# Approximate values from a learned model for real and hypothetical materials (not simulated directly)

We ran ML-r2SCAN, quasi-harmonic to first order on iron cobalt germanide (FeCo<sub>3</sub>Ge<sub>2</sub>) (space group P-3m1, no. 164) and found that its α<sub>V</sub>/3 at 300 K (r2SCAN) is 12.2 ×10⁻⁶ K⁻¹.
When scandium tin oxide (Sc<sub>2</sub>Sn<sub>2</sub>O<sub>5</sub>) (space group Ibam, no. 72) is calculated with ML-r2SCAN+rVV10, the hole effective mass is 1.04 m_0.
We ran ML-r2SCAN+rVV10 with HSE06 band edges on the In(101)/Ca-terminated orthorhombic perovskite-structured CaTiO<sub>3</sub>(010) interface and found that its electron Schottky barrier is 0.70 eV.
We ran ML-HSE06 hybrid DFT on an O monovacancy in C1 Cl1 Cu1 O3 (space group P2<sub>1</sub>/c, no. 14) (remark: further charges may be stable) and found that its charge-state transition level (+/0) referenced to the VBM is 0.38 eV.
When Pbca HfO2(001) on Pnma BaCu2Se2(101) is calculated with ML-r2SCAN+rVV10 with HSE06 band edges, the VBO (film − the substrate) is -3.83 eV.
When amorphous AlBO<sub>x</sub> (Al:B = 85:15) is calculated with ML-r2SCAN meta-GGA (remark: a learned potential made the glass), the low-frequency dielectric constant is 7.8.
We ran ML-r2SCAN+rVV10 on amorphous Bi<sub>0.81</sub>Zn<sub>0.13</sub>Hf<sub>0.06</sub>O<sub>x</sub> (remark: a learned potential made the glass) and found that its Young's modulus is 46.6 GPa.
When Mg15BeS16 (space group I-43m) is calculated with ML-r2SCAN meta-GGA, the hole effective mass is 2.28 m_0.
We ran ML-HSE06 hybrid DFT on an As monovacancy in barium calcium aluminum arsenide (Ba<sub>2</sub>CaAl<sub>2</sub>As<sub>4</sub>) (space group C2/m, no. 12) (remark: further charges may be stable) and found that its charge-state transition level (+/0) referenced to the VBM is 0.81 eV.
When the (110) Ni1 O6 Rh1 Sc1 Sr1 surface (space group Fm-3m, no. 225) is calculated with ML-DFT (PBEsol), the work function Φ is 5.39 eV.
When the Ni-Cu-Os compound NiCu<sub>3</sub>Os<sub>4</sub> (space group P4/mmm, no. 123) is calculated with ML-r2SCAN meta-GGA, the estimated electronic band gap is 0.00 eV.
We ran ML-r2SCAN with HSE06's shift on amorphous Se<sub>0.55</sub>Si<sub>0.23</sub>S<sub>0.22</sub> (remark: a learned potential made the glass; this method failed a lab check) and found that its estimated band gap energy by the Tauc method is 2.33 eV.
We ran ML-r2SCAN meta-GGA on PtCoO2 on 4H-SiC(0001) and found that its areal energy density of the interface is -3.83 J/m2.
We ran ML-r2SCAN meta-GGA on amorphous SiO<sub>2</sub>/HfO<sub>2</sub> with a dipole layer of Zr oxide (10.9×10¹⁴ cations/cm²) (remark: a learned potential made the glass; this method failed a lab check; the HfO2 is largely crystalline) and found that its shift in threshold voltage is -0.091 V.
When barium yttrium silver selenide (BaYAgSe<sub>3</sub>) (space group C2/m, no. 12) is calculated with ML-r2SCAN+rVV10, the hole effective mass is 0.58 m_0.
We ran ML-r2SCAN meta-GGA on Hf in Cu at 450 K and found that its Gibbs free energy of grain boundary segregation is -0.87 eV.